Estimates for ideal, clean interfaces

At the ML-estimated r²SCAN+rVV10 level, a LaH₂ (111)/Zr₅Si₃ (0001) stack shows a W_sep of 1.9 J/m^2.

At the ML-estimated r²SCAN+rVV10 level, a monoclinic Al₂O₃ (100)/TlErS₂ (0001) stack shows a W_sep of 0.2 J/m^2.

According to ML-estimated r²SCAN+rVV10, an YAg (111)/NdZn (100) stack has a W_sep of 2.4 J/m^2.

At the ML-estimated r²SCAN+rVV10 level, a Cu₃Ge (001)/TiH₂ (101) stack shows a W_sep of 2 J/m^2.

According to ML-estimated r²SCAN+rVV10, a Ni₃S₂ (10-11)/rhombohedral MoS₂ (0001) stack (remark: this method failed a lab check: work of separation) has a W_sep of 0.5 J/m^2.

At the ML-estimated r²SCAN+rVV10 level, a ZnAl₂O₄ (110)/Sr₂Ta₂O₇ (010) stack shows a W_sep of 1.2 J/m^2.

At the ML-estimated r²SCAN+rVV10 level, a KHoS₂ (10-14)/BaMgF₄ (010) stack shows a W_sep of 0.7 J/m^2.

At the ML-estimated r²SCAN+rVV10 level, a Na₂Te (111)/Ca₂AsI (0001) stack shows a W_sep of 0.2 J/m^2.

At the ML-estimated r²SCAN+rVV10 level, an Ag₂ZnSiS₄ (010)/K₂Se₃ (110) stack shows a W_sep of 0.6 J/m^2.

At the ML-estimated r²SCAN+rVV10 level, a ThOTe (001)/ZnSnSb₂ (100) stack shows a W_sep of 0.2 J/m^2.

At the ML-estimated r²SCAN+rVV10 level, a TbHg (111)/K₂Se (111) stack (remark: this method failed a lab check: work of separation) shows a W_sep of 0.9 J/m^2.

At the ML-estimated r²SCAN+rVV10 level, the AgMg (110)–TiAl-terminated antiperovskite-structured Ti₃AlN (111) interface (remark: this method has passed no lab check, and failed one on pairs that react) shows a W_sep of 2.6 J/m^2.

At the ML-estimated r²SCAN+rVV10 level, Pm-3m ThTe(110) on I-42d ZnGeAs2(110) (remark: this method failed a lab check: work of separation) shows a W_sep of 1.7 J/m^2.

At the ML-estimated r²SCAN+rVV10 level, I4/mmm In(001) on C2/c LuNbO4(22-1) (remark: this method failed a lab check: work of separation) shows a W_sep of 0.6 J/m^2.

According to ML-estimated r²SCAN+rVV10, a MoP (10-10)/KPrS₂ (0001) stack (remark: this method failed a lab check: work of separation) has a W_sep of 0.4 J/m^2.

At the ML-estimated r²SCAN+rVV10 level, Fd-3m HfW2(100) on I4/mcm Cr5B3(001) shows a W_sep of 5.8 J/m^2.

According to ML-estimated r²SCAN+rVV10, an Al (100)/Ba₃Nb₂O₈ (01-12) stack (remark: this method failed a lab check: work of separation) has a W_sep of 0.7 J/m^2.

At the ML-estimated r²SCAN+rVV10 level, a MgF₂ (101)/AlO₂H (100) stack shows a W_sep of 1.7 J/m^2.

At the ML-estimated r²SCAN+rVV10 level, a Pt (111)/PtGe (101) stack shows a W_sep of 3.4 J/m^2.

According to ML-estimated r²SCAN+rVV10, a Re (10-10)/SrAgP (10-14) stack (remark: this method failed a lab check: work of separation) has a W_sep of 2.4 J/m^2.

At the ML-estimated r²SCAN+rVV10 level, a CaSe (100)/LuPO₄ (110) stack shows a W_sep of 0.5 J/m^2.

According to ML-estimated r²SCAN+rVV10, a RbAlF₄ (100)/Ba₄Ta₂O₉ (0001) stack has a W_sep of 0.6 J/m^2.

At the ML-estimated r²SCAN+rVV10 level, a PdGa (100)/V (110) stack shows a W_sep of 3.7 J/m^2.

At the ML-estimated r²SCAN+rVV10 level, a ScAl₃ (111)/Na (110) stack shows a W_sep of 1 J/m^2.

At the ML-estimated r²SCAN+rVV10 level, a Pd₄S (100)/TaNi₃ (001) stack shows a W_sep of 4 J/m^2.

According to ML-estimated r²SCAN+rVV10, a TiGe₂ (010)/In (101) stack has a W_sep of 1.4 J/m^2.

At the ML-estimated r²SCAN+rVV10 level, Immm V3B4(001) on Fmmm Cs2P3(001) (remark: this method failed a lab check: work of separation) shows a W_sep of 0.3 J/m^2.

According to ML-estimated r²SCAN+rVV10, a CdAs₂O₆ (10-11)/HgCdTe₂ (100) [zincblende (110)] stack has a W_sep of 0.5 J/m^2.

According to ML-estimated r²SCAN+rVV10, a MgF₂ (110)/AgInS₂ (101) stack has a W_sep of 0.6 J/m^2.

According to ML-estimated r²SCAN+rVV10, a NiAl (110)/Zr₅Si₃ (0001) stack has a W_sep of 3 J/m^2.

According to ML-estimated r²SCAN+rVV10, a NiSb (10-10)/ThNi₂ (0001) stack has a W_sep of 3 J/m^2.

At the ML-estimated r²SCAN+rVV10 level, Cm InGa3N4(010) [wurtzite (11-20)] on F-43m GaP(100) shows a W_sep of 1.8 J/m^2.